About these data: all values are estimated by a machine-learned model of the named method and are neither calculated nor measured. Some random noise has been added.

Estimated interfacial work of separation for Si-ended V3Si(111) (A15 structure) covered first with 1.8 atoms/nm² of O and then with TiN(001) (remark: not checked against measurements) (ML-r2SCAN): 1.19 J/m2.
Question: For Ag(111) in contact with B-type pentoxide-type Nb2O5(111) across an interface containing 13.9 Mg atoms per square nanometre (remark: not checked against measurements), what is the relaxed interfacial work of separation in ML-r2SCAN? Answer: 2.2 J/m2.
Modelling the CV cluster in Si after capturing the Sc interstitial with ML-HSE06, one finds that the incremental binding energy (separate cluster and interstitial minus the combined complex, all neutral) is about 5.2 eV.
Method: ML-HSE06; property: pair binding energy (energy of the isolated neutral defects minus that of the neutral pair); structure: substitutional F on the Si site with Fe substituting for Ge as its nearest neighbour in SiGe (F-43m); value: 1.50 eV.
Based on ML-HSE06, the binding energy (neutral pair relative to its separate neutral parts, positive if bound) for a vacancy on the Sc sublattice and Zn occupying one Sc site side by side in bixbyite Sc2O3 is estimated at -0.6 eV.
For the Cr(110)/Ta-ended TaN(10-12) (tungsten carbide structure) interface after the addition of 8.8e14 atoms/cm² of B (remark: not checked against measurements), the impurity-modified work of separation at the ML-r2SCAN level of theory is 5.17 J/m2.
Evaluating the bulk-to-interface transfer energy (dopant energy at the best interface site minus that in the semiconductor) for substitutional Sn on the Si site placed at the Ni3Ge (Cu3Au type)-on-Si(001) interface (remark: an idealized interface) with ML-r2SCAN gives -0.3 eV.
Evaluating the separation energy per unit area (after relaxation, impurity kept on the side that minimizes the energy) for the Ag(001)/TiC(001) (rock salt structure) junction incorporating Mg at a coverage of 0.56 ML (remark: this method has passed no lab check, and failed one on pairs that react) with ML-r2SCAN+rVV10 gives about 1.9 J/m2.
The entry for substitutional Cu on the Ge site paired with the In-on-Ge substitution at nearest-neighbour distance in germanium records the ML-HSE06 binding energy (neutral pair relative to its separate neutral parts, positive if bound) as 0.3 eV.
For one P atom in place of a host Ge atom as a nearest neighbour of a single C interstitial in SiGe, ML-HSE06 gives the neutral-pair binding energy as 1.7 eV.
ML-r2SCAN predicts the dopant segregation energy (positive if the dopant prefers the semiconductor interior to every interface site) for an interstitial N atom at the junction of Sc5Si3 and SiGe(001) (remark: an idealized interface) to be -2.92 eV.
The value we adopt for the ML-r2SCAN+rVV10 film-substrate work of separation (including relaxation, with the impurity remaining on the surface where it is more stable) of the AgMg(110)/LaScO3(100) (orthorhombic perovskite structure) interface after the addition of 0.83 ML of Cl (remark: this method failed a lab check: a work of adhesion's change between two substrates) is 0.9 J/m².
We report the ML-HSE06 pair binding strength (energy by which the neutral pair lies below its separate neutral constituents) for Ta on the La sublattice and Zn occupying one La site in adjacent positions in the La2O3 lattice as about 3.93 eV.
